Values estimated by a neural network for materials that may not exist (not simulated directly)

[ML-r²SCAN+rVV10] Ba5As3H in P63/mcm, (10-11) facet, from the bulk band edges: VBM depth below vacuum = 2.69 eV
[ML-r²SCAN+rVV10] amorphous Si65Zr18Te11Mg6 oxide (remark: a learned potential made the glass): density = 3.17 g/cm3
[ML-r2SCAN meta-GGA] TiLiO2 in Imma (remark: without LO-TO splitting): highest phonon wavenumber at q = 0 (without LO–TO splitting) = 608 cm^-1
[ML-r2SCAN meta-GGA] Tb2PtGe3 in P6/mmm, (20-21) surface: WF = 3.90 eV
[ML-r²SCAN+rVV10] Tc2Ta2Zr3C5 in R-3m, (01-15) facet: WF = 3.78 eV
[ML-HSE06 hybrid DFT] MgSe2 in Pnnm, F_{Se} defect (remark: further charges may be stable): (+/0) level relative to the valence band maximum = 0.21 eV
[ML-r²SCAN with HSE06 band edges] AuAl2 on GaN(10-10) (remark: this method failed a lab check): electron Schottky barrier = 0.84 eV
[ML-r2SCAN meta-GGA] ordered GeSeS3 in P21/c: electronic contribution to the dielectric constant = 5.35
[ML-r2SCAN meta-GGA] Pt2PdHf in Pmmn: bulk modulus B = 227 GPa
[ML-r²SCAN+rVV10] amorphous AgGeSiS (atomic ratio Ag:Ge:Si:S = 22:11:15:52) (remark: a learned potential made the glass): density = 3.95 g/cm3
[ML-r2SCAN meta-GGA] double perovskite Ba2LiIO6 (remark: without LO-TO splitting): highest phonon wavenumber at q = 0 (without LO–TO splitting) = 706 cm^-1
[ML-r2SCAN meta-GGA] a-ZrO2 covered by crystalline HfCoN2 (remark: a learned potential made the glass): unrelaxed work of adhesion = 2.58 J m⁻²